TlS2AtO8 (C2/m), (010) surface, from the bulk band edges | ML-r2SCAN | VBM depth below vacuum 7.79 eV